# Approximate values from a learned model for real and hypothetical materials (not first-principles results)

La2WO5 [C2/m]
functional: ML-r2SCAN+U
static εr: 22.3

SrP [P6̄2m, no. 189]
functional: ML-r2SCAN and r2SCAN+rVV10
static εr: 11.2

Ge2MnSe4 [P21/c]
functional: ML-r2SCAN and r2SCAN+rVV10
static εr: 13.1

Sn₂LiKTe₃ [P6₃mc, no. 186]
functional: ML-r2SCANh
static εr: 46.9

SrNi2F6 [P-31m]
functional: ML-r2SCAN+U and HSE06
static εr: 5.71

SrCsCl₃ [Cmcm, no. 63]
functional: ML-r2SCAN
static εr: 6.7

WSn₃O₆ [C2/c, no. 15]
functional: ML-r2SCAN and r2SCAN+rVV10
static εr: 26.3

Si₂O₃ [R3̄c, no. 167]
functional: ML-HSE06
static εr: 5.14

CaTiB₂O₆ [R3̄, no. 148]
functional: ML-r2SCAN
static εr: 14.2

ZrTiZnO₅ [Cc, no. 9]
functional: ML-r2SCAN
static εr: 31.9

CuCo2F8 [C2/c]
functional: ML-r2SCAN+U and HSE06
static εr: 6.53

PrTlP₂Se₆ [P2₁/c, no. 14]
functional: ML-r2SCAN
static εr: 13.9

ZnSnGe3N6 [Cmc21]
functional: ML-r2SCAN and HSE06
static εr: 10.0

LuScO4 [P-1]
functional: ML-r2SCAN
static εr: 14.0

Zr₁₁YLiO₂₃ [P1, no. 1]
functional: ML-r2SCAN
static εr: 25.8

Ga₄Sc₂O₉ [P2₁2₁2, no. 18]
functional: ML-r2SCAN
static εr: 15.7